Machine-learning estimates, not calculations

garnet YAG, interstitial bromine diffusion, q=-1 | surrogate r2SCAN meta-GGA | migration barrier 1.1 eV
zinc blende aluminum arsenide, migration of the N_As–Vac_As pair, q=+3 | surrogate HSE06 hybrid DFT | migration barrier 2.2 eV
Si3N4 [P63/m], Ga migration by the interstitial mechanism, β-phase, charge 0 | ML-estimated HSE06 hybrid DFT | migration barrier 0.24 eV
ZnS [F-43m], N migration by the vacancy mechanism, zinc-blende, on S's site, paired with a vacancy of S, charge +1 | ML-r2SCAN meta-GGA | migration barrier 2.07 eV
rock salt magnesium oxide, migration of the Sr_Mg–Vac_Mg pair, q=-2 | ML-predicted HSE06 hybrid DFT | migration barrier 2.41 eV
fluorite-type cobalt disilicide, migration of the Ru_Si–Vac_Si pair | estimated r2SCAN meta-GGA | migration barrier 2.23 eV
4H-silicon carbide, interstitial nitrogen diffusion, q=+1 | ML-estimated HSE06 hybrid DFT | migration barrier 2.62 eV
ZnSe [F-43m], Cr migration by the interstitial mechanism, zinc-blende, charge +2 | ML-predicted HSE06 hybrid DFT | migration barrier 0.73 eV
zinc blende gallium antimonide, interstitial gold diffusion, q=+1 | ML-estimated r2SCAN meta-GGA | migration barrier 0.32 eV
β-gallium oxide, interstitial strontium diffusion, q=+2 | ML-r2SCAN meta-GGA | migration barrier 0.87 eV
BN [F-43m], Be migration by the interstitial mechanism, zinc-blende, charge +2 | ML-estimated HSE06 hybrid DFT | migration barrier 1.23 eV
GaAs [F-43m], W migration by the interstitial mechanism, zinc-blende, charge 0 | surrogate r2SCAN meta-GGA | migration barrier 1.38 eV
zinc blende cadmium telluride, interstitial gold diffusion, q=+1 | ML-r2SCAN meta-GGA | migration barrier 0.52 eV
rutile tin dioxide, interstitial iron diffusion, q=+2 | ML-estimated HSE06 hybrid DFT | migration barrier 0.5 eV
ordered zinc blende Si0.5Ge0.5, interstitial oxygen diffusion, q=-2 | ML-r2SCAN meta-GGA | migration barrier 1.85 eV
Al2O3 [R-3c], Sr migration by the vacancy mechanism, corundum, on Al's site, paired with a vacancy of Al, charge -4 | ML-predicted r2SCAN meta-GGA | migration barrier 2.85 eV
wurtzite beryllium oxide, interstitial sulfur diffusion, q=+2 | ML-predicted r2SCAN meta-GGA | migration barrier 1.86 eV
HfSiO4 [I41/amd], W migration by the interstitial mechanism, zircon-type, charge +3 | estimated r2SCAN meta-GGA | migration barrier 1.09 eV
WC-type tantalum nitride, migration of the Lu_Ta–Vac_Ta pair | ML-estimated r2SCAN meta-GGA | migration barrier 4.23 eV
diamond-cubic carbon, interstitial chromium diffusion, q=+3 | ML-r2SCAN meta-GGA | migration barrier 2.05 eV
Ge [Fd-3m], Hf migration by the interstitial mechanism, diamond-cubic, charge 0 | estimated r2SCAN meta-GGA | migration barrier 1.75 eV
wurtzite aluminum nitride, interstitial palladium diffusion, q=+1 | estimated HSE06 hybrid DFT | migration barrier 1.09 eV
hexagonal lanthanum oxide, migration of the Ta_La–Vac_La pair, q=-1 | ML-r2SCAN meta-GGA | migration barrier 2.1 eV
ZrO2 [P42/nmc], Ge migration by the vacancy mechanism, tetragonal, on Zr's site, paired with a vacancy of Zr, charge -4 | ML-estimated r2SCAN meta-GGA | migration barrier 2.79 eV
orthorhombic nickel monosilicide, migration of the Ga_Si–Vac_Si pair | surrogate r2SCAN meta-GGA | migration barrier 1.69 eV
bulk 2H-tungsten diselenide, interstitial boron diffusion, q=-1 | ML-estimated r2SCAN meta-GGA | migration barrier 1.19 eV
TiO2 [P42/mnm], vanadium migration by the interstitial mechanism, rutile, charge +2 | ML-HSE06 hybrid DFT | migration barrier 1.39 eV
orthorhombic yttrium fluoride, interstitial gallium diffusion, q=-1 | ML-r2SCAN meta-GGA | migration barrier 0.7 eV
cuprite cuprous oxide, interstitial sulfur diffusion, q=+2 | ML-r2SCAN meta-GGA | migration barrier 0.74 eV
rhombohedral yttrium oxyfluoride, interstitial sulfur diffusion, q=-2 | surrogate r2SCAN meta-GGA | migration barrier 1.55 eV
monoclinic hafnium oxide, interstitial aluminum diffusion, q=+1 | ML-estimated r2SCAN meta-GGA | migration barrier 2.61 eV
GeO2 [P42/mnm], Cr migration by the interstitial mechanism, rutile, charge +1 | ML-estimated r2SCAN meta-GGA | migration barrier 0.9 eV